Compound, Symmetry, Functional, Predicted minimum vertical band gap in the presence of SOC [eV]
In2Li9N5, "P-1, No. 2", ML-r²SCAN, 1.57